## Nb₃S₄(101̄0) (P6₃/m)/GeO₂(100) (P4₂/mnm) stack
ML-r2SCAN+rVV10 results
remark: this method failed a lab check
work of interfacial separation: 1.42 J/m^2

## trigonal Ni₂Pd₇Te in P3̄, (0001) face
ML-r2SCAN meta-GGA results
WF: 4.73 eV

## tetragonal YZrSb in P4/nmm, (100) face
ML-r2SCAN meta-GGA results
specific surface energy: 1.39 J/m^2

## tetragonal cadmium chloride in P4₂/mnm, (100) face
ML-r2SCAN+rVV10 results
E_vac − E_VBM: 8.07 eV

## amorphous aluminum indium tungsten zinc oxide (Al₀.₄₆In₀.₃₅W₀.₁₂Zn₀.₀₇O₁.₆₄₅)
ML-r2SCAN meta-GGA results
remark: a learned potential made the glass
static relative permittivity: 12.4

## I4/mmm In(001) on P63/mmc MoSe2(0001)
ML-r2SCAN+rVV10 results
remark: this method failed a lab check
work of interfacial separation: 0.41 J/m^2

## Hf4Fe4Ge7 in I4/mmm, (102) surface
ML-r2SCAN meta-GGA results
specific surface energy: 1.68 J/m^2

## orthorhombic PbTcO₄Cl in Pmn2₁
ML-r2SCAN meta-GGA results
remark: without LO-TO splitting
ω_max(Γ): 974 cm-1

## monoclinic ordered BaIn₁.₅Ga₀.₅ in Cm
ML-r2SCAN meta-GGA results
estimated band-gap energy: 0.00 eV

## a-SiMgYAlON (16 at.% Si, 11.1 at.% Mg, 10.3 at.% Y, 3.7 at.% Al, 48.3 at.% O and 10.6 at.% N)
ML-r2SCAN+rVV10 results
remark: a learned potential made the glass
Young's modulus of elasticity: 117 GPa

## Al2Ge3O9 in P-1
ML-r2SCAN meta-GGA results
modulus of elasticity in shear: 135 GPa

## SiGe(110) with a LaNi₃ overlayer
ML-r2SCAN with HSE06 band edges results
remark: this method failed a lab check
Schottky barrier to the conduction band: 0.66 eV

## film of AuSn(101̄0) (P6₃/mmc) on ScN(100) (Fm3̄m)
ML-r2SCAN+rVV10 with HSE06 band edges results
remark: this method failed a lab check
Schottky barrier to the conduction band: -0.04 eV

## Na2Pd6P in Fm-3m
ML-r2SCAN meta-GGA results
estimated band-gap energy: 0.00 eV

## orthorhombic TbNiGa in Pnma, (100) face
ML-r2SCAN meta-GGA results
WF: 2.70 eV

## CaMg₂N₂(0001) (P3̄m1)/Cd₂GeAs₄(100) (Pnma) stack
ML-r2SCAN+rVV10 results
remark: this method failed a lab check
work of interfacial separation: 0.73 J/m^2

## Pt9Ag17Al in P-1
ML-DFT (PBEsol) results
E_f: -0.08 eV atom⁻¹

## orthorhombic La₃ZnSi₃ in Cmcm, (001) face
ML-r2SCAN meta-GGA results
specific surface energy: 0.89 J/m^2

## Al₂TiO₅(010) (Cmcm)/ZnSe(110) (F4̄3m) stack
ML-r2SCAN+rVV10 results
remark: this method failed a lab check
work of interfacial separation: 0.37 J/m^2

## orthorhombic VZr₃ in Immm
ML-PBEsol + SOC results
ρ(300 K): 80 μΩ-cm

## Sr3Al2O6 in I-4
ML-HSE06 hybrid DFT results
estimated band-gap energy: 4.91 eV

## cubic Er₂CdTe₄ in Fd3̄m
ML-r2SCAN+rVV10 results
electron band mass: 0.179 m₀

## a-HfYSiON (23.2 at.% Hf, 14.2 at.% Y, 3.3 at.% Si, 29.7 at.% O and 29.7 at.% N)
ML-r2SCAN+rVV10 results
remark: a learned potential made the glass
Young's modulus of elasticity: 137 GPa

## monoclinic Be₁₆Zn₁₅InPTe₃₁ in Cm, (100) face
ML-r2SCAN meta-GGA results
specific surface energy: 0.40 J/m^2